BaNi$_{4}$SbP$_{2}$ in P4/mmm, No. 123
functional: ML-r2SCAN
reflectivity (450 nm): 34.0 %

TaZn$_{3}$ in Pm$\bar{3}$m, No. 221
functional: ML-r2SCAN
reflectivity (450 nm): 41.7 %

Rh2In2Ga in Immm
functional: ML-r2SCAN
reflectivity (450 nm): 39.0 %

Ti$_{4}$Nb$_{4}$AlZnPd$_{2}$ in P2, No. 3
functional: ML-r2SCAN
reflectivity (450 nm): 56.6 %

Mn$_{2}$TiAu in P4/mmm, No. 123
functional: ML-r2SCAN
reflectivity (450 nm): 49.0 %

Ta$_{5}$Ni in C2/m, No. 12
functional: ML-r2SCAN
reflectivity (450 nm): 54.6 %

Mg$_{2}$InGa$_{3}$W$_{12}$C$_{6}$ in I$\bar{4}$m2, No. 119
functional: ML-r2SCAN
reflectivity (450 nm): 48.5 %

Y$_{2}$Ge$_{3}$N$_{4}$ in Pma2, No. 28
functional: ML-r2SCAN
reflectivity (450 nm): 27.3 %

Sr$_{4}$Zn$_{15}$GaCu$_{2}$Sn in P4/nmm, No. 129
functional: ML-r2SCAN
reflectivity (450 nm): 63.6 %

BaMn3AgBi3 in P4/mmm
functional: ML-r²SCAN+rVV10
reflectivity (450 nm): 46.7 %

Nb$_{6}$IrAu in Pm$\bar{3}$, No. 200
functional: ML-r2SCAN
reflectivity (450 nm): 64.7 %

CuGa6Te2 in P-62m
functional: ML-r2SCAN
reflectivity (450 nm): 71.2 %

NiRuGe$_{2}$ in Pmc2$_{1}$, No. 26
functional: ML-r2SCAN
reflectivity (450 nm): 47.2 %

CuPbSiP$_{3}$ in Cm, No. 8
functional: ML-r2SCAN
reflectivity (450 nm): 42.6 %

V$_{4}$IrGa$_{3}$ in Pmm2, No. 25
functional: ML-r2SCAN
reflectivity (450 nm): 53.5 %

Si$_{19}$C$_{4}$ in I$\bar{4}$3m, No. 217
functional: ML-r2SCAN
reflectivity (450 nm): 39.8 %

Sc$_{5}$Rh$_{6}$Pt in Cmmm, No. 65
functional: ML-r2SCAN
reflectivity (450 nm): 38.7 %

Zr$_{2}$Ti$_{4}$Nb$_{5}$Ga$_{6}$ in Amm2, No. 38
functional: ML-r2SCAN
reflectivity (450 nm): 52.0 %

Y$_{3}$Ni$_{7}$Pd$_{2}$ in R$\bar{3}$m, No. 166
functional: ML-r2SCAN
reflectivity (450 nm): 54.6 %

Ca2Mg3Ni2 in C2/m
functional: ML-r2SCAN
reflectivity (450 nm): 62.3 %

CaCo$_{5}$SiP$_{3}$ in Pnma, No. 62
functional: ML-r²SCAN+rVV10
reflectivity (450 nm): 44.3 %

YMn2Ga2C in P4/mmm, no. 123
functional: ML-r2SCAN
reflectivity (450 nm): 44.8 %

La$_{3}$Ga$_{11}$ in Immm, No. 71
functional: ML-r2SCAN
reflectivity (450 nm): 63.8 %

Y$_{2}$Pd$_{3}$AuSn$_{4}$ in P$\bar{4}$m2, No. 115
functional: ML-r2SCAN
reflectivity (450 nm): 45.1 %

BaHfAl2 in P4/mmm
functional: ML-r2SCAN
reflectivity (450 nm): 52.4 %

La$_{10}$Mg$_{3}$Al$_{12}$Ni$_{10}$Rh$_{3}$ in P$\bar{4}$m2, No. 115
functional: ML-r2SCAN
reflectivity (450 nm): 52.6 %

Ni$_{2}$CuZn$_{4}$ in I4/mmm, No. 139
functional: ML-r2SCAN
reflectivity (450 nm): 51.2 %

La8Al5Zn2In2Sn4 in P4mm
functional: ML-r2SCAN
reflectivity (450 nm): 52.4 %

Pd2Ir in Immm
functional: ML-r2SCAN
reflectivity (450 nm): 72.6 %

BaRh$_{5}$P$_{2}$ in Immm, No. 71
functional: ML-r2SCAN
reflectivity (450 nm): 52.1 %

MgZn$_{8}$Cu$_{3}$Ni$_{20}$ in Cmmm, No. 65
functional: ML-r2SCAN
reflectivity (450 nm): 54.8 %

Pd$_{6}$Ir$_{5}$S in Cm, No. 8
functional: ML-r2SCAN
reflectivity (450 nm): 66.3 %